Output of a DFT surrogate (not simulated directly).

ScAuHf (Pnma) by ML-r2SCAN => plasma frequency 1.92 eV
Ir3RhFe2 (Cmcm) by ML-r2SCAN, from the Fermi surface => mean plasma frequency 3.32 eV
Ni2Ir6Pd4Au9 (C2/m) by ML-r2SCAN => plasma frequency 3.77 eV
HfBe2C2 (P-3m1) by ML-r2SCAN => plasma frequency 3.07 eV
Bi2TlTi6SbTe8 (Cm) by ML-r2SCAN+rVV10 => plasma frequency 1.60 eV
Ca2Mg2SiB3 (P4mm) by ML-r2SCAN => plasma frequency 4.01 eV
ZnIr2Ca8 (Cm) by ML-r2SCAN => plasma frequency 2.19 eV
Ta5Ti6Be4C9 (R-3m) by ML-r2SCAN => plasma frequency 3.19 eV
Zn2Sm6N (P1) by ML-r2SCAN => plasma frequency 1.44 eV
Zr5Nb2VSi5 (Pm-3m) by ML-r2SCAN => plasma frequency 2.50 eV
Mn5HfNb6 (Immm) by ML-r2SCAN => plasma frequency 4.49 eV
Y2MnCo3Ge4 (P-4m2) by ML-r2SCAN => plasma frequency 2.59 eV
Ta4Nb4ZnSi5Mo6 (I4mm) by ML-r2SCAN => plasma frequency 3.33 eV
LaBa5S6 (C2/m) by ML-r2SCAN+rVV10 => plasma frequency 2.40 eV
La2Ir (Cmcm) by ML-r2SCAN => plasma frequency 3.46 eV
Pd9MgY2 (P4/mmm) by ML-r2SCAN => plasma frequency 4.05 eV